Estimates, from a fitted model

Each compound, then its ML-estimated band gap [eV]
Dy1.8Ce0.2SO2, 3.50
As1 Nd1 O1 Se2, 1.18
Ge$_{0.94}$Sn$_{0.06}$Lu$_6$Te$_{10}$ [R$\bar{3}$m, no. 166], 0.84
P4 Si3 [I$\bar{4}$3d, no. 220], 1.29
chromium platinum oxide (Cr$_2$PtO$_4$), 2.08
In$_{0.97}$C$_{0.03}$N, 0.96
N2 Na8 Se1, 1.48
Fe0.2V0.8AsSe, 0.07
Br2 Ge1 O3 Pb2, 3.51
Cs2ZrPt3S6, 1.52
strontium calcium iron nitride (Sr$_{0.5}$Ca$_{1.5}$FeN$_2$), 1.04
Ge2 H6 S1, 5.05
NaScGeSe4, 1.78
aluminum gallium arsenide (Al$_{0.68}$Ga$_{0.32}$As) [F$\bar{4}$3m, no. 216], 2.17
lithium calcium bismuth oxide (LiCaBiO$_3$), 3.03
B1 O2 S1 Y1, 4.13
As1 Ga1 Ho2 Se7, 1.48
Ag$_2$SnHg$_{0.98}$Zn$_{0.02}$Se$_4$, 0.66
sodium lithium mercury sulfide (NaLiHgS$_2$), 2.16
lanthanum manganese oxide (La$_2$Mn$_2$O$_7$), 1.72
sodium niobium manganese selenide (NaNb$_2$MnSe$_{10}$), 0.94
barium strontium molybdenum oxide (Ba$_6$Sr$_5$Mo$_4$O$_{22}$), 2.90
Cu1 N2 O2 S2, 2.14
lanthanum manganese telluride (La$_2$MnTe$_4$), 0.79
P2 Rb2 S6 Sn1, 2.67
F6 Ge1 H8 P2, 7.21
Ni1 O6 Se2 Tl2, 3.36
EuLiSb$_{0.85}$N$_{0.15}$, 0.72
Al3 Dy1 S6, 2.90
gallium iron oxide (Ga$_{1.87}$Fe$_{0.13}$O$_3$), 4.04
cadmium magnesium phosphide (Cd$_{2.9}$Mg$_{0.1}$P$_2$), 0.80
calcium manganese ruthenium oxide (Ca$_3$Mn$_{0.6}$Ru$_{1.4}$O$_7$), 0.91